1. crystalline Ti3ScN4/amorphous HfO2: ML-r²SCAN (remark: a learned potential made the glass; this method failed a lab check) effective work function 3.66 eV
2. Ca3Ta on amorphous HfO2: ML-r²SCAN (remark: a learned potential made the glass; this method failed a lab check) effective work function 3.24 eV
3. CaLa/amorphous HfSiO4: ML-r²SCAN (remark: a learned potential made the glass; this method failed a lab check) effective work function 3.64 eV
4. Pd/amorphous Al2O3, with 4.5 interfacial O atoms per nm²: ML-r²SCAN (remark: a learned potential made the glass; this method failed a lab check) effective work function 6.14 eV
5. largely disordered MgTa/amorphous ZrO2, with 2 interfacial O atoms per nm²: ML-r²SCAN (remark: a learned potential made the glass; this method failed a lab check) effective work function 3.51 eV
6. Hf3Fe/amorphous Al2O3, with 2 interfacial O atoms per nm²: ML-r²SCAN (remark: a learned potential made the glass; this method failed a lab check) effective work function 3.66 eV
7. HfTa/amorphous ZrO2, with 2 interfacial O atoms per nm²: ML-r²SCAN (remark: a learned potential made the glass; this method failed a lab check) effective work function 3.69 eV
8. Fe3Si/amorphous Al2O3, with 4.5 interfacial O atoms per nm²: ML-r²SCAN (remark: a learned potential made the glass; this method failed a lab check) effective work function 4.99 eV